Estimates, from a fitted model

Columns: ML-estimated zero-frequency dielectric constant; ML-estimated bandgap [electronvolts]; ML-estimated high-frequency dielectric constant
SrMgTi₂S₆ (P4mm, #99): 70, 0.93, 9.4
Ba3Y2Cu2PdO10: 15.3, 1.79, 4.64
Yb₂ZrF₁₀: 8.7, 5.18, 2.17
YbTaTiS₆: 44.1, 0.81, 11.8
BaNb₂O₃(VO₄)₂: 26.5, 2.09, 4.43
SrZr₂PbO₆: 67, 3.92, 4.89
SrHf0.3Ti0.7O3: 133, 3.30, 4.85
I₂O₇: 7.6, 3.11, 3.90
Li2Co(WS4)2: 12.6, 1.23, 7.8
AgSb0.74Nb0.26O3: 28.1, 2.53, 4.51
PdBr4: 6.5, 1.15, 7.0
Sr0.3Ba1.7TbNbCe0.018O6.04: 40.1, 3.73, 4.42
BrCeO: 13.2, 3.09, 3.92
YSbO4: 13.3, 4.29, 3.76
Sr₄PrB₃O₁₀ (Cm, #8): 11.1, 5.67, 3.02
Mn₀.₉₉Cu₀.₀₁Al₂O₄: 8.4, 4.73, 3.09